Machine-learning estimates, not calculations

FeNi(100) on MgSc2S4(110)
functional: ML-predicted r²SCAN+rVV10
remark: this method failed a lab check: work of separation
work of separation W_sep: 1.49 J m⁻²

Ni(001) on top of M′-fergusonite-structured YTaO4(−111)
functional: ML-predicted r²SCAN+rVV10
remark: this method failed a lab check: a work of adhesion's change between two substrates
work of separation W_sep: 1.47 J m⁻²

HgIn(01-12) on BaAg5(11-21)
functional: ML-predicted r²SCAN+rVV10
work of separation W_sep: 1.51 J m⁻²

YNi2(100) on ScB12(100)
functional: ML-predicted r²SCAN+rVV10
work of separation W_sep: 4.17 J m⁻²

VNi3(112) on FeRh(110)
functional: ML-predicted r²SCAN+rVV10
work of separation W_sep: 4.64 J m⁻²

PtSi(100) on PbSe(100)
functional: ML-predicted r²SCAN+rVV10
remark: this method failed a lab check: work of separation
work of separation W_sep: 1.11 J m⁻²

MnPt(001) on CoSn2(101)
functional: ML-predicted r²SCAN+rVV10
work of separation W_sep: 2.61 J m⁻²

YSb(100) on Ba2ZrS4(001)
functional: ML-predicted r²SCAN+rVV10
remark: this method failed a lab check: work of separation
work of separation W_sep: 0.61 J m⁻²

Pnma MgB4(001) on I-42d ZnSnP2(101)
functional: ML-predicted r²SCAN+rVV10
work of separation W_sep: 1.51 J m⁻²

P-6m2 LiPd(10-11) on Pm-3m YZn(110)
functional: ML-predicted r²SCAN+rVV10
work of separation W_sep: 2.49 J m⁻²

SrZnO2(101) on Ga2Se3(010)
functional: ML-predicted r²SCAN+rVV10
work of separation W_sep: 0.87 J m⁻²

Lu(10-10) on Si2N2O(110)
functional: ML-predicted r²SCAN+rVV10
remark: this method failed a lab check: work of separation
work of separation W_sep: 2.91 J m⁻²

Ta2B(101) on TaIr3(100)
functional: ML-predicted r²SCAN+rVV10
work of separation W_sep: 5.65 J m⁻²

TiW(110) [bcc (110)] on Cr3Si(110)
functional: ML-predicted r²SCAN+rVV10
work of separation W_sep: 6.1 J m⁻²

Ag(100) on Zr2Si(001)
functional: ML-predicted r²SCAN+rVV10
work of separation W_sep: 2.99 J m⁻²

CrB(010) on tetragonal BaTiO3(100)
functional: ML-predicted r²SCAN+rVV10
remark: this method failed a lab check: work of separation
work of separation W_sep: 4.68 J m⁻²